Estimates from a network trained on simulations for materials that may not exist (not simulated directly).

ML-r²SCAN+rVV10 with HSE06 band edges run on CoPt(001)/cubic C(100) Schottky contact (remark: this method failed a lab check) finished: Schottky barrier Φ_p = 0.99 eV
ML-r2SCAN run on Fr3AsO4 in C2/c finished: band center of the strongest IR absorption = 786 cm^-1
ML-r²SCAN+rVV10 run on amorphous germanium-silicon-antimony-sulfur (53 at.% Ge, 9 at.% Si, 11 at.% Sb and 27 at.% S) (remark: a learned potential made the glass) finished: average coordination number = 3.4
ML-r²SCAN with HSE06 band edges run on BaCaF4 in Cmc21, Nd on Ca's site, in the growth that favours it most (remark: further charges may be stable) finished: defect formation energy at the valence band maximum (q = -1) = 9.42 eV
ML-r2SCAN run on SrY₂Cu₆ in P6/mmm, No. 191 finished: elastic stiffness constant C11 = 116 GPa
ML-r2SCAN run on CaAgSi₂ in Pnma, No. 62 finished: interband contribution to ε_2 at 1.5 eV = 13.0
ML-r²SCAN+rVV10 run on C6H4CdN2O4Ge3 in P212121 finished: electron density-of-states effective mass = 5.9 m0
ML-r2SCAN run on Al₂NiCu in Pmm2, No. 25 finished: cell volume per atom = 12.6 Å³ per atom
ML-r2SCAN run on BaSeF₆ in Fm3̄m, No. 225 finished: IR intensity of the most intense mode = 2637 km/mol
ML-LDA run on Sr2BeIn in R3m finished: cell volume per atom = 32.3 Å³ per atom
ML-r2SCAN run on MgZr₂O₅ in C2/c, No. 15, temperature: 300 K finished: κ_ph ∥ c = 6.2 W m⁻¹ K⁻¹
ML-r2SCAN run on Sc₅Zn₈RuPt in P4/mmm, No. 123 finished: interband contribution to ε_2 at 3 eV = 13.5
ML-r²SCAN+U run on KCa₈Cu₇F₃₂ in Cmmm, No. 65 finished: energy of the lowest non-ferromagnetic order relative to the ferromagnetic state = -3 meV per magnetic atom
ML-r2SCAN run on ordered Ti₂.₅Hf₂.₅Si₃ in Amm2, No. 38 finished: maximum plasma energy ħω_p = 3.24 eV
ML-r2SCAN run on Ca₂AuPt₃Si₄ in P4̄m2, No. 115 finished: minimum unscreened plasma energy over polarizations = 3.19 eV
ML-r2SCAN run on CsNaSn in I4̄m2, No. 119 finished: minimum unscreened plasma energy over polarizations = 0.76 eV
ML-r2SCAN run on ZrAuRu2 in P4/mmm finished: interband contribution to ε_2 at 0.75 eV = 44.2
ML-r2SCAN run on BaAlSiN₃ in Pna2₁, No. 33 finished: c_V(298 K) = 0.428 J/g·K
ML-r2SCAN run on BaRh₂P₂ in I4/mmm, No. 139 finished: elastic stiffness constant C12 = 79 GPa
ML-r²SCAN shifted to the HSE06 gap run on B2TiO5 in Cmmm finished: Δn (long-wavelength limit) = 0.143
ML-r2SCAN run on Cs₃PO₄ in C2/c, No. 15 finished: effective mass of the hole polaron = 18.0 m0
ML-r²SCAN+SOC run on C₃H₆Br₂Zn₂N₆ in P2₁/m, No. 11 finished: VB spin splitting = 0.00 meV
ML-r2SCAN run on LaMnPd2 in R-3m finished: density of states at the Fermi level = 0.472 per eV per atom
ML-r2SCAN run on TaPt₁₂Sn₃ in P4/mmm, No. 123 finished: r.m.s. Fermi speed = 3.17 ×10⁵ m/s